## CuPd(110) in contact with LaScO3(001) (orthorhombic perovskite type)
ML-r2SCAN+rVV10 with HSE06 band edges results
electron Schottky barrier: 2.93 eV

## Rh(111) in contact with SrF2(110) (fluorite type)
ML-r2SCAN+rVV10 with HSE06 band edges results
electron Schottky barrier: 4.37 eV

## Re(0001) in contact with Ga2O3(100) (β-gallia structure)
ML-r2SCAN+rVV10 with HSE06 band edges results
electron Schottky barrier: 0.49 eV

## In(101) in contact with LiTaO3(11−20) (lithium niobate type)
ML-r2SCAN+rVV10 with HSE06 band edges results
electron Schottky barrier: 0.92 eV

## Au(001) in contact with LaScO3(001) (orthorhombic perovskite type)
ML-r2SCAN+rVV10 with HSE06 band edges results
electron Schottky barrier: 3.17 eV

## Fe(110) on HfO2(110) (polar orthorhombic hafnia structure)
ML-r2SCAN+rVV10 with HSE06 band edges results
electron Schottky barrier: 2.41 eV

## CoAl(110) in contact with HfSiO4(101) (zircon type)
ML-r2SCAN+rVV10 with HSE06 band edges results
electron Schottky barrier: 3.48 eV

## Ta(110) on LiNbO3(11−20) (lithium niobate structure)
ML-r2SCAN+rVV10 with HSE06 band edges results
electron Schottky barrier: 0.77 eV